Rough figures, taken from calculations and perturbed at random.

The metastable (1-/2-) charge transition level above the VBM for Ga on Mg's site next to N on O's site in MgO (Fm-3m), according to approximate HSE06, is 6.56 eV.
Result for a substitutional C impurity at the O site adjacent to a substitutional Hf impurity at the Zr site (C_{O}–Hf_{Zr}) in baddeleyite (ZrO2), approximate HSE06 level, metastable (3+/2+) charge transition level above the VBM: about 2.85 eV.
For a substitutional La impurity at the Hf site adjacent to a substitutional S impurity at the O site (La_{Hf}–S_{O}) in monoclinic HfO2 (remark: the host may rearrange around La_Hf–S_O(+3); a level of La_Hf–S_O may be missing), the approximate r2SCAN metastable (3+/2+) charge transition level above the VBM is 1.03 eV.
Estimated metastable (0/1-) charge transition level above the VBM for a substitutional Ca impurity at the Zr site (Ca_{Zr}) in monoclinic ZrO2 (remark: the host may rearrange around Ca_Zr(0)) (approximate PBE0): 1.89 eV.
Question: For a substitutional As impurity at the N site adjacent to a substitutional C impurity at the Ga site (As_{N}–C_{Ga}) in wurtzite GaN (remark: As_N–C_Ga(+1) can rearrange into a lower defect; As_N–C_Ga can rearrange into a lower defect), what is the metastable (2+/1+) charge transition level above the VBM in approximate r2SCAN? Answer: 0.07 eV.
Evaluating the metastable (0/1-) charge transition level above the VBM for a substitutional P impurity at the Si site adjacent to a substitutional Y impurity at the Zr site (P_{Si}–Y_{Zr}) in ZrSiO4 (#141) with approximate HSE06 gives 6.39 eV.
